Surrogate-model predictions

ML-r2SCAN+rVV10 run on tetragonal Mo5Si3(101) deposited on rhombohedral LiPb(11-20) finished: work of separation = 1.9 J/m²
ML-r2SCAN+rVV10 run on L12 ThRh3(110) deposited on cubic Mg2Sn(111) (remark: this method failed a lab check: work of separation) finished: work of separation = 3 J/m²
ML-r2SCAN+rVV10 run on Cmcm CaAg(010) on Fm-3m TiN(100) finished: work of separation = 1.1 J/m²
ML-r2SCAN+rVV10 run on hexagonal WB2(0001) deposited on rutile RuO2(101) finished: work of separation = 5 J/m²
ML-r2SCAN+rVV10 run on tetragonal Mo3B2(110) deposited on cubic Gd2O3(110) (remark: this method failed a lab check: work of separation) finished: work of separation = 2.2 J/m²
ML-r2SCAN+rVV10 run on cubic V3Sb(110) deposited on trigonal SiO2(10-11) (remark: this method failed a lab check: work of separation) finished: work of separation = 3.6 J/m²
ML-r2SCAN+rVV10 run on rhombohedral RbNdO2(10-14) deposited on cubic PbSe(110) finished: work of separation = 0.6 J/m²
ML-r2SCAN+rVV10 run on P63/mmc Co(10-10) on P6/mmm VB2(10-11) finished: work of separation = 4.3 J/m²
ML-r2SCAN+rVV10 run on cubic Mo3Si(111) deposited on hexagonal Na3As(0001) (remark: this method failed a lab check: work of separation) finished: work of separation = 1.5 J/m²
ML-r2SCAN+rVV10 run on half-Heusler LiAlGe(110) deposited on orthorhombic Sr2SnS4(100) finished: work of separation = 0.7 J/m²
ML-r2SCAN+rVV10 run on orthorhombic LaFeO3(100) deposited on tetragonal ZnSiAs2(110) finished: work of separation = 1.5 J/m²
ML-r2SCAN+rVV10 run on β-TeO3(11-20) deposited on monoclinic HfS3(001) finished: work of separation = 0.7 J/m²